Values estimated by a neural network for known or invented materials:

We ran ML-r²SCAN on the neutral oxygen vacancy in Ba7Bi8O24 [P-3m1, trigonal] (in the oxygen-rich limit) and found that its E_f is 0.99 eV.
We ran ML-r²SCAN on the neutral sulfur vacancy in Ga2GeS5 [Cmcm, orthorhombic] (in the sulfur-rich limit) and found that its E_f is 1.02 eV.
We ran ML-r2SCAN+rVV10 on the neutral tellurium vacancy in AgTe2 [P-3m1, trigonal] (in the tellurium-rich limit) and found that its E_f is 0.58 eV.
We ran ML-r²SCAN on the neutral scandium vacancy in ScZrTiAl [P4/nmm, tetragonal] (in the scandium-rich limit) and found that its E_f is 2.09 eV.
We ran ML-r²SCAN on a neutral In vacancy in In2Re4N3 [P-6m2] (In-rich) and found that its E_f is 0.50 eV.
We ran ML-r²SCAN on the neutral oxygen vacancy in CsRbSeO3 [P-3m1, trigonal] (in the oxygen-rich limit) and found that its E_f is 2.91 eV.
When the neutral oxygen vacancy in MgIr2O5 [Cmcm, orthorhombic] (in the oxygen-rich limit) is calculated with ML-r²SCAN, the E_f is 3.01 eV.
We ran ML-r2SCAN+rVV10 on the neutral selenium vacancy in molybdenum sulfide selenide [P-6m2, hexagonal] (in the selenium-rich limit) and found that its E_f is 2.60 eV.
When the neutral germanium vacancy in Sr8Ge8Te7Se7S2 [P-1, triclinic] (in the germanium-rich limit) is calculated with ML-r2SCAN+rVV10, the E_f is 0.82 eV.
When the neutral sulfur vacancy in Cd2SiS4 [P4bm, tetragonal] (in the sulfur-rich limit) is calculated with ML-r²SCAN, the E_f is 2.46 eV.
We ran ML-r²SCAN on the neutral oxygen vacancy in Ag2BiTeO6 [R-3, rhombohedral] (in the oxygen-rich limit) and found that its E_f is 0.91 eV.
We ran ML-r²SCAN on the neutral oxygen vacancy in La2TiPO6 [P21/c, monoclinic] (in the oxygen-rich limit) and found that its E_f is 5.57 eV.